Estimates from a network trained on simulations (not first-principles results)

Nitrogen replacing oxygen (NO) in Sr2CuGaO3S (#129) was studied in ML-r²SCAN with HSE06 band edges (remark: further charges may be stable), where its (1+/0) CTL above the VBM equals 0.0 eV. Manganese replacing antimony (MnSb) in antimony(III) sulfide (Sb2S3) (#12) was studied in ML-r²SCAN+rVV10 with HSE06 band edges (remark: further charges may be stable), where its (1+/0) CTL above the VBM equals 0.2 eV. Sulfur replacing selenium (SSe) in RbAgSe4 (#19) was studied in ML-DFT-HSE06 (remark: further charges may be stable), where its (1+/0) CTL above the VBM equals 0.0 eV. Within ML-DD-RSH-CAM, a selenium-on-cadmium antisite defect (SeCd) in Li9Pu3BeCdSe11 (#122) (remark: further charges may be stable) is found to have a (1+/0) CTL above the VBM of 0.9 eV. Within ML-r²SCAN with HSE06 band edges, an oxygen interstitial (O_{i}) in ordered Zr0.5Ti0.5O2 (#141) (remark: further charges may be stable) is found to have a (1+/0) CTL above the VBM of 1.0 eV. Scandium replacing aluminum (ScAl) in ordered AlAs0.5P0.5 (#115) was studied in ML-DFT-HSE06 (remark: further charges may be stable), where its (1+/0) CTL above the VBM equals 0.0 eV. Within ML-DFT-HSE06, C on N's site in BeGeN2 (I-42d) (remark: further charges may be stable) is found to have a (1+/0) CTL above the VBM of 0.3 eV. Within ML-r²SCAN with HSE06 band edges, a hafnium-on-nitrogen antisite defect (HfN) in Ca4HfN4 (#14) (remark: further charges may be stable) is found to have a (1+/0) CTL above the VBM of 1.8 eV. Within ML-r²SCAN with HSE06 band edges, nitrogen replacing silicon (NSi) in CdSiAsP (#24) (remark: further charges may be stable) is found to have a (1+/0) CTL above the VBM of 0.9 eV. Within ML-DFT-HSE06, carbon replacing nitrogen (CN) in Mg3WN4 (#31) (remark: further charges may be stable) is found to have a (1+/0) CTL above the VBM of 0.8 eV. Interstitial hydrogen (H_{i}) in Na3AgO2 (#72) was studied in ML-DD-RSH-CAM (remark: further charges may be stable), where its (1+/0) CTL above the VBM equals 2.5 eV. Within ML-DFT-HSE06, a protactinium vacancy (VPa) in Sm7Pa7BiSbO32 (#166) (remark: further charges may be stable; 4f levels left out) is found to have a (1+/0) CTL above the VBM of 1.0 eV.